Learned estimates of DFT results for possibly hypothetical materials (not first-principles results)

[ML-r²SCAN+rVV10 with HSE06 band edges] I4/mmm Ba2ZnN2(110) on P21/c SrBiO3(010): valence band discontinuity ΔE_v (positive if higher in Ba2ZnN2) = 0.2 eV
[ML-r²SCAN+rVV10 with HSE06 band edges] rhombohedral InSe (0001)/rock-salt KF (100) heterojunction: valence band discontinuity ΔE_v (positive if higher in InSe) = 2.3 eV
[ML-r²SCAN+rVV10 with HSE06 band edges] pyrochlore Lu2Sn2O7 (110)/tetragonal BaSe3 (001) heterojunction: valence band discontinuity ΔE_v (positive if higher in Lu2Sn2O7) = -1.6 eV
[ML-r²SCAN+rVV10 with HSE06 band edges] rock-salt NaI (100)/cubic GaAs (100) heterojunction, fit 2: valence band discontinuity ΔE_v (positive if higher in NaI) = -1.9 eV
[ML-r²SCAN+rVV10 with HSE06 band edges] F-43m AlSb(110) on P42/nmc ZrO2(001): valence band discontinuity ΔE_v (positive if higher in AlSb) = 4.3 eV
[ML-r²SCAN+rVV10 with HSE06 band edges] I4/mcm TlSe(100) on Cmce LaOS(201): valence band discontinuity ΔE_v (positive if higher in TlSe) = 0.0 eV
[ML-r²SCAN+rVV10 with HSE06 band edges] cubic CsPbF3 (110)/cubic InP (110) heterojunction: valence band discontinuity ΔE_v (positive if higher in CsPbF3) = -0.8 eV
[ML-r²SCAN+rVV10 with HSE06 band edges] tetragonal BaTe2 (101)/cubic Si (100) heterojunction, fit 3: valence band discontinuity ΔE_v (positive if higher in BaTe2) = 0.1 eV
[ML-r²SCAN+rVV10 with HSE06 band edges] paraelectric BaAl2O4 (0001)/monoclinic MgV2O6 (10-1) heterojunction: valence band discontinuity ΔE_v (positive if higher in BaAl2O4) = 0.5 eV
[ML-r²SCAN+rVV10 with HSE06 band edges] cubic AlAs (110)/sillenite Bi12GeO20 (110) heterojunction: valence band discontinuity ΔE_v (positive if higher in AlAs) = 1.5 eV
[ML-r²SCAN+rVV10 with HSE06 band edges] cubic SnTe (110)/cubic BaSnO3 (100) heterojunction: valence band discontinuity ΔE_v (positive if higher in SnTe) = 3.1 eV
[ML-r²SCAN+rVV10 with HSE06 band edges] rock-salt KI (110)/cubic GeTe (100) heterojunction: valence band discontinuity ΔE_v (positive if higher in KI) = -2.3 eV
[ML-r²SCAN+rVV10 with HSE06 band edges] perovskite GdScO3 (001)/trigonal Se (10-10) heterojunction (remark: 4f levels left out): valence band discontinuity ΔE_v (positive if higher in GdScO3) = -1.3 eV
[ML-r²SCAN+rVV10 with HSE06 band edges] monoclinic Te2O5 (001)/tetragonal BaSe3 (101) heterojunction: valence band discontinuity ΔE_v (positive if higher in Te2O5) = -2.5 eV
[ML-r²SCAN+rVV10 with HSE06 band edges] cubic Cs2PbCl6 (111)/tetragonal CuGaS2 (101) heterojunction: valence band discontinuity ΔE_v (positive if higher in Cs2PbCl6) = -1.7 eV
[ML-r²SCAN+rVV10 with HSE06 band edges] trigonal SrMg2Bi2 (0001)/cubic ZnSe (110) heterojunction: valence band discontinuity ΔE_v (positive if higher in SrMg2Bi2) = 1.7 eV
[ML-r²SCAN+rVV10 with HSE06 band edges] I4/mmm Ba2PbO4(001) on Fm-3m KBr(100), fit 2: valence band discontinuity ΔE_v (positive if higher in Ba2PbO4) = 0.9 eV
[ML-r²SCAN+rVV10 with HSE06 band edges] cubic C (111)/tetragonal SrMoO4 (001) heterojunction: valence band discontinuity ΔE_v (positive if higher in C) = 2.5 eV
[ML-r²SCAN+rVV10 with HSE06 band edges] trigonal HfSe2 (0001)/cubic SrTe (100) heterojunction: valence band discontinuity ΔE_v (positive if higher in HfSe2) = -0.8 eV
[ML-r²SCAN+rVV10 with HSE06 band edges] fluorite CaF2 (111)/orthorhombic Si2CN4 (100) heterojunction: valence band discontinuity ΔE_v (positive if higher in CaF2) = -3.3 eV
[ML-r²SCAN+rVV10 with HSE06 band edges] palmierite-type Ba3P2O8 (0001)/cubic KHgF3 (100) heterojunction: valence band discontinuity ΔE_v (positive if higher in Ba3P2O8) = -0.2 eV
[ML-r²SCAN+rVV10 with HSE06 band edges] hexagonal WS2 (0001)/tetragonal CaO2 (001) heterojunction: valence band discontinuity ΔE_v (positive if higher in WS2) = 1.2 eV
[ML-r²SCAN+rVV10 with HSE06 band edges] P-3m1 HfSe2(0001) on P-3m1 AgScSe2(0001), fit 2: valence band discontinuity ΔE_v (positive if higher in HfSe2) = -0.9 eV
[ML-r²SCAN+rVV10 with HSE06 band edges] P-4m2 AlInP2(100) [zincblende (110)] on P63/mmc GaS(0001): valence band discontinuity ΔE_v (positive if higher in AlInP2) = 0.4 eV
[ML-r²SCAN+rVV10 with HSE06 band edges] tetragonal SnO2 (100)/kesterite Cu2ZnSnS4 (001) heterojunction, fit 2: valence band discontinuity ΔE_v (positive if higher in SnO2) = -2.6 eV
[ML-r²SCAN+rVV10 with HSE06 band edges] cubic Cu3TaS4 (100)/tetragonal PtS (001) heterojunction, fit 2: valence band discontinuity ΔE_v (positive if higher in Cu3TaS4) = -0.3 eV
[ML-r²SCAN+rVV10 with HSE06 band edges] tetragonal KrF2 (101)/kesterite Cu2ZnSnS4 (001) heterojunction, fit 3: valence band discontinuity ΔE_v (positive if higher in KrF2) = -2.4 eV
[ML-r²SCAN+rVV10 with HSE06 band edges] cubic BaSe (100)/orthorhombic BaCeO3 (010) heterojunction: valence band discontinuity ΔE_v (positive if higher in BaSe) = 1.6 eV
[ML-r²SCAN+rVV10 with HSE06 band edges] Pnma SnSe(100) on Fd-3m Ge(111), fit 2: valence band discontinuity ΔE_v (positive if higher in SnSe) = -0.7 eV
[ML-r²SCAN+rVV10 with HSE06 band edges] cubic BaF2 (111)/β-BaO2H2 (001) heterojunction, fit 2: valence band discontinuity ΔE_v (positive if higher in BaF2) = -2.7 eV
[ML-r²SCAN+rVV10 with HSE06 band edges] M'-GdTaO4 (001)/cuprite Cu2O (111) heterojunction (remark: 4f levels left out): valence band discontinuity ΔE_v (positive if higher in GdTaO4) = -3.0 eV
[ML-r²SCAN+rVV10 with HSE06 band edges] orthorhombic La4O4Se3 (110)/rhombohedral BaSnF6 (11-20) heterojunction: valence band discontinuity ΔE_v (positive if higher in La4O4Se3) = 6.0 eV